A fitted model's guesses (not first-principles results).

Calculations on Mg4Ga6O12Se (I-43m) with ML-r²SCAN yield a G-modulus of 37.0 GPa.
Calculations on Ba4Hf3S10 (1 0 3) (No. 139) with ML-r2SCAN+rVV10 yield a surface energy of 0.80 J/m².
Calculations on Hf2LiN (No. 194) with ML-r²SCAN yield a predicted bandgap of 0.00 eV.
With ML-r²SCAN, we obtain for BaSr3F8 (No. 15) a m_e* of 0.55 m_0.